Task: estimate the ML-HSE06 result for Mn32H22P2N4O2 [P-1].
Answer: predicted band gap 0.5 eV